Surrogate-model predictions

With surrogate r2SCAN+rVV10, we obtain for the zinc(0001)/ruthenium dioxide (101) interface (remark: this method has passed no lab check, and failed one on pairs that react) a work of separation of 1.6 J/m².
Calculations on TiIr3(110) with a Ti2GaC(0001) overlayer with surrogate r2SCAN+rVV10 yield a work of separation of 6 J/m².
Calculations on the AgMg(110)/corundum-structured indium oxide (01−12) interface with surrogate r2SCAN+rVV10 (remark: this method failed a lab check: a work of adhesion's change between two substrates) yield a work of separation of 1.8 J/m².
Calculations on Gd3NbO7(100) with a calcium metaniobate (010) overlayer with surrogate r2SCAN+rVV10 yield a work of separation of 1.8 J/m².
With surrogate r2SCAN+rVV10, we obtain for potassium hydride (110) with a PaIr3(100) overlayer (remark: this method failed a lab check: work of separation) a work of separation of 1.7 J/m².
With surrogate r2SCAN+rVV10, we obtain for Pd3B(001) with a niobium(100) overlayer a work of separation of 4.1 J/m².
With surrogate r2SCAN+rVV10, we obtain for the gold(001)/ruthenium diboride (110) interface (remark: this method has passed no lab check, and failed one on pairs that react) a work of separation of 2.9 J/m².
With surrogate r2SCAN+rVV10, we obtain for Nb3Si2(111) with a TbHg(100) overlayer a work of separation of 3 J/m².
Calculations on potassium tetrachloroplatinate (201) with a tetragonal molybdenum dioxide (001) overlayer with surrogate r2SCAN+rVV10 (remark: this method failed a lab check: work of separation) yield a work of separation of 0.6 J/m².
With surrogate r2SCAN+rVV10, we obtain for P63/mmc La(0001) on P-3m1 HfS2(0001) (remark: this method failed a lab check: work of separation) a work of separation of 2 J/m².
With surrogate r2SCAN+rVV10, we obtain for vanadium dihydride (111) with a titanium diboride (0001) overlayer a work of separation of 4.8 J/m².
With surrogate r2SCAN+rVV10, we obtain for tetragonal molybdenum dioxide (100) with a trinickel boride (001) overlayer a work of separation of 2 J/m².